These calculated values have been blurred a little, so none is exact

- gallium nitride GaN, lithium–phosphorus defect pair (Li_i–P_N): approximate HSE06 binding energy of the complex (Fermi level at the valence band maximum, energy cost of separating the pair) 0.13 eV
- α-Al2O3, titanium–lanthanum defect pair (Ti_Al–La_Al): approximate HSE06 binding energy of the complex (La_Al^{+2} + Ti_Al^{+1} ⇌ (La_Al–Ti_Al)^{+3}, energy cost of separating the pair) -0.41 eV
- beta-Ga2O3 (C2/m), oxygen–titanium defect pair (O_i–Ti_Ga): approximate HSE06 binding energy of the complex (Ti_Ga^{+1} + O_i^{+1} ⇌ (Ti_Ga–O_i)^{+2}, energy cost of separating the pair) -0.24 eV
- 4H-SiC (P6_3mc), vacancy–boron defect pair (V_Si–B_Si): approximate HSE06 (remark: B_Si–v_Si(0) can rearrange into a lower defect; B_Si–v_Si can rearrange into a lower defect; v_Si can rearrange into a lower defect) binding energy of the complex (neutral defects, energy cost of separating the pair) 0.55 eV
- ordered Hf0.5Zr0.5O2 (Pc), silicon–silicon defect pair (Si_Hf–Si_Hf), alloy in an ordered configuration: approximate HSE06 (remark: the host may rearrange around Si_Hf–Si_Hf(+2)) binding energy of the complex (Fermi level at the host's own trapped hole's level, energy cost of separating the pair) 0.57 eV